A fitted model's guesses for known or invented materials (not calculations):

Formula & Symmetry & Case & Method & Remark & Result \\
\hline
BaSi on 3C-SiC(001) & - & - & ML-r²SCAN with HSE06 band edges & this method failed a lab check & Schottky barrier Φ$_{n}$ 0.4 eV \\
Rb$_{4}$Ti$_{5}$O$_{12}$ & #164 & neutral O monovacancy (VO), oxygen-rich environment & ML-r2SCAN meta-GGA & - & defect formation energy 5.5 eV \\
film of tetragonal TiSb$_{2}$ (110) on tetragonal CuInSe$_{2}$ (110) & - & - & ML-r²SCAN+rVV10 & this method failed a lab check & W$_{sep}$ 1.1 J m-2 \\
FrCuPuS$_{3}$ & #63 & - & ML-r²SCAN+rVV10 & - & hole mass 2.2 m0 \\
V$_{3}$Mo on top of a-HfO$_{2}$ & - & - & ML-r2SCAN meta-GGA & a learned potential made the glass; this method failed a lab check & WF_eff 3.8 eV \\
CoIn$_{2}$Te$_{4}$(31-1) surface & #8 & - & ML-r2SCAN meta-GGA & - & surface energy γ 0.3 J m-2 \\
KSc$_{5}$S$_{8}$(100) surface & #12 & - & ML-r²SCAN+rVV10 & - & surface energy γ 0.6 J m-2 \\
Sr$_{8}$B$_{3}$P$_{4}$Pd$_{24}$C & #166 & - & ML-r2SCAN meta-GGA & - & formation energy from the elements -0.7 eV/atom \\